Estimates from a network trained on simulations for materials that may not exist (not first-principles results)

Compound & Space group & Method & Plasma energy [eV] \\
\hline
Au11 Ca1 Sn1 & C2/m & ML-r2SCAN & 4.9 \\